## Rh₂ScGe (P4/mmm)
ML-DFT-r2SCAN results
bare plasma frequency ω_pl: 4.51 eV

## Si₁₋ₓGeₓ (x = 0.96875)–Sn heterointerface, pseudomorphic on GaAs(001)
ML-HSE06+SOC results
remark: this method failed a lab check
valence band lineup (Si₀.₀₃₁₂₅Ge₀.₉₆₈₇₅ measured from Sn): -0.11 eV